Estimated by a model fitted to DFT

Calculations on Pm-3m BaZrO3(110) on F-43m AgI(110) with ML-r²SCAN+rVV10 yield a work of separation W_sep of 0.57 J/m2. With ML-r²SCAN+rVV10, we obtain for the Al(100)/Ca(111) interface a work of separation W_sep of 1.69 J/m2. Calculations on the Ca3SnO(100)/AuI(001) interface with ML-r²SCAN+rVV10 yield a work of separation W_sep of 0.95 J/m2. With ML-r²SCAN+rVV10, we obtain for P21/m ZrS3(001) on Ia-3 Tm2O3(110) a work of separation W_sep of 0.53 J/m2. With ML-r²SCAN+rVV10, we obtain for the YNi2(110)/Au(110) interface a work of separation W_sep of 3.48 J/m2. With ML-r²SCAN+rVV10, we obtain for P63/mmc Hf(10-11) on Im-3m V(100) a work of separation W_sep of 4.16 J/m2. Calculations on the TaAs(001)/SrMoO4(001) interface with ML-r²SCAN+rVV10 (remark: this method failed a lab check: work of separation) yield a work of separation W_sep of 1.93 J/m2. Calculations on the Ta2N(10-10)/Ru(0001) interface with ML-r²SCAN+rVV10 yield a work of separation W_sep of 4.55 J/m2. With ML-r²SCAN+rVV10, we obtain for the Cr3Si(110)/InAs(110) interface (remark: this method failed a lab check: work of separation) a work of separation W_sep of 3.48 J/m2. With ML-r²SCAN+rVV10, we obtain for the NbIr(101)/Bi2Te2Se(0001) interface (remark: this method failed a lab check: work of separation) a work of separation W_sep of 1.37 J/m2. Calculations on the Cr3C2(100)/WN(10-10) interface with ML-r²SCAN+rVV10 yield a work of separation W_sep of 3.75 J/m2. Calculations on the NdCd(110)/Sb(0001) interface with ML-r²SCAN+rVV10 yield a work of separation W_sep of 1.27 J/m2. Calculations on the SrNbO3(010)/Ir2P(110) interface with ML-r²SCAN+rVV10 yield a work of separation W_sep of 2.45 J/m2. Calculations on the TaO2(101)/Cr2AlC(0001) interface with ML-r²SCAN+rVV10 yield a work of separation W_sep of 4 J/m2. Calculations on the Ta(110)/monoclinic Ga2O3(100) interface with ML-r²SCAN+rVV10 (remark: this method failed a lab check: work of separation) yield a work of separation W_sep of 2.08 J/m2. With ML-r²SCAN+rVV10, we obtain for P-62m TaN(11-20) on P63/mmc Ta4AlC3(0001) a work of separation W_sep of 4.38 J/m2. Calculations on R-3m Ti8C5(01-12) on Fm-3m Ca(100) with ML-r²SCAN+rVV10 yield a work of separation W_sep of 1.42 J/m2. Calculations on the ZrSi(001)/SrHg(100) interface with ML-r²SCAN+rVV10 yield a work of separation W_sep of 1.63 J/m2. With ML-r²SCAN+rVV10, we obtain for Pm-3m HfRu(100) on Fm-3m BaF2(111) (remark: this method failed a lab check: work of separation) a work of separation W_sep of 0.86 J/m2. Calculations on Al(001) deposited on CaMoO4(112) with ML-r²SCAN+rVV10 (remark: this method failed a lab check: a work of adhesion's change between two substrates) yield a work of separation W_sep of 0.67 J/m2. With ML-r²SCAN+rVV10, we obtain for the Ti2N(110)/InP(110) interface (remark: this method failed a lab check: work of separation) a work of separation W_sep of 3.12 J/m2. With ML-r²SCAN+rVV10, we obtain for I4/mcm Fe2B(101) on P4/nmm BaZrN2(001) (remark: this method failed a lab check: work of separation) a work of separation W_sep of 1.01 J/m2. Calculations on the Pt(111)/TiGe2(010) interface with ML-r²SCAN+rVV10 yield a work of separation W_sep of 3.77 J/m2. With ML-r²SCAN+rVV10, we obtain for the Sc2C(0001)/ZrB2(0001) interface a work of separation W_sep of 6.62 J/m2.